Estimates, from a fitted model

# ML-estimated elastic constant C44 [GPa]; ML-estimated heat of formation [eV atom⁻¹]; ML-estimated volume per atom [Å³]
Na3Ca2Br7 (sodium calcium bromide) = 9 -2.1 30
LiBrO3 = 18 -0.74 13.3
RuO = 90 -0.73 10.7
SnNi5P0.95As0.05 = 66 -0.37 12.3
Ag54Mg23Al23 = 53 -0.16 17.2
MnAlVO6 = 51 -2.5 11.8
ordered TmBr3.5Cl0.5 = 6.4 -1.9 33
VO12 (vanadium oxide) = 4.7 -0.35 14.9
CsZnF3 (cesium zinc fluoride) = 22 -2.9 17.1
Si0.2Sn0.8 = 30 0.02 30
Te0.9S0.1 = 26 -0.01 32
Fe-Ni compound Fe0.47Ni3.53 = 130 -0.08 11.0
F2 = 1.7 -0.22 15.2
Cu2.94Cd0.06N0.98O0.05 = 24 0.18 13.6
Ta5Si2 = 130 -0.45 16.3
Zn3Al2(SiO4)3 = 90 -2.9 9.5